Estimated by a model fitted to DFT

As2Se3(010) on top of KI(110) by estimated r2SCAN+rVV10 → ideal work of separation (W_sep) 0.23 J/m2
AlTi4N3(0001) on top of TiB2(0001) by estimated r2SCAN+rVV10 → ideal work of separation (W_sep) 8.31 J/m2
Au(111) on top of LuPd(111) by estimated r2SCAN+rVV10 → ideal work of separation (W_sep) 3.33 J/m2
V3S(110) on top of DyNiSb(100) by estimated r2SCAN+rVV10 (remark: this method failed a lab check: work of separation) → ideal work of separation (W_sep) 2.48 J/m2
CoPt(100) on top of TeO3(01-12) by estimated r2SCAN+rVV10 (remark: this method failed a lab check: work of separation) → ideal work of separation (W_sep) 3.19 J/m2
PdGe(101) on top of ZnCr2O4(110) by estimated r2SCAN+rVV10 (remark: this method failed a lab check: work of separation) → ideal work of separation (W_sep) 1.57 J/m2
Cu(100) on top of NbP(103) by estimated r2SCAN+rVV10 → ideal work of separation (W_sep) 2.88 J/m2
Cu(111) on top of CuCrO2(1-102) by estimated r2SCAN+rVV10 (remark: this method failed a lab check: work of separation) → ideal work of separation (W_sep) 1.46 J/m2
Pm-3m FeRh(100) on Fd-3m Ti2C(110) by estimated r2SCAN+rVV10 → ideal work of separation (W_sep) 4.51 J/m2
Zn(0001) coating on MoB2(10−14) by estimated r2SCAN+rVV10 (remark: this method has passed no lab check, and failed one on pairs that react) → separation work 2.05 J/m2
WC(11-20) on top of V2C(010) by estimated r2SCAN+rVV10 → ideal work of separation (W_sep) 6.04 J/m2
Pm-3m BaMoO3(111) on Pnnm RuP2(010) by estimated r2SCAN+rVV10 (remark: this method failed a lab check: work of separation) → ideal work of separation (W_sep) 2.85 J/m2
Pm-3m ScPt(110) on P6/mmm LaZn5(10-10) by estimated r2SCAN+rVV10 → ideal work of separation (W_sep) 2.42 J/m2
Ag3Sn(001) on top of CaO2H2(0001) by estimated r2SCAN+rVV10 (remark: this method failed a lab check: work of separation) → ideal work of separation (W_sep) 0.36 J/m2
CuTe(001) on top of SnO2(110) by estimated r2SCAN+rVV10 (remark: this method failed a lab check: work of separation) → ideal work of separation (W_sep) 0.38 J/m2
YGe3(021) on top of AlB2(0001) by estimated r2SCAN+rVV10 → ideal work of separation (W_sep) 1.89 J/m2